A fitted model's guesses for possibly hypothetical materials (not first-principles results)

ML-r²SCAN run on Sc5Nd4Te [R-3m] finished: plasma energy in r2SCAN = 2.14 eV
ML-r2SCAN+rVV10 run on LaSe₂S [Cmcm] finished: bulk modulus = 57 GPa
ML-HSE run on MgBa₃Te₄ [Cmmm], Rh replacing Ba (remark: further charges may be stable) finished: transition level above valence band (0/-1) = 1.01 eV
ML-r²SCAN run on BiF₃ [Cmcm] finished: hole mass = 3.07 m_e
ML-r²SCAN run on Ti₅MoC₄ [Pc] finished: phonon-limited resistivity at 300 K = 53 μΩ cm
an ML model of a dielectric-dependent hybrid + spin-orbit coupling run on β-Al0.75Ga1.25O3/β-AlGaO3 on β-In0.25Ga1.75O3(−201) (remark: this method failed a lab check) finished: electron barrier from the first layer into the second = 0.25 eV
ML-HSE run on Ga₆UO₁₂ [R3̄] finished: electronic permittivity = 4.15
ML-r²SCAN run on CaMn3N4 [P63/mmc], (0001) surface finished: surface energy = 1.59 J/m²
ML-r²SCAN run on Co2Cu4Pd6Pt9Rh3 [Pmc21] finished: formation energy = -0.08 eV per atom
ML-r2SCAN with hybrid band edges run on Al₀.₅Zr₀.₅O₀.₃₉N₀.₉₁ in contact with gallium nitride (remark: a learned potential made the glass; this method failed a lab check) finished: electron barrier = 0.61 eV
ML-r²SCAN run on interface between niobium-germanium and InGaP₂(110) finished: interface energy = 0.18 J/m²
ML-r2SCAN+rVV10 with HSE06 band edges run on tetragonal titanium aluminide (110)/cubic zinc selenide (110) Schottky contact (remark: this method failed a lab check) finished: electron barrier = 0.55 eV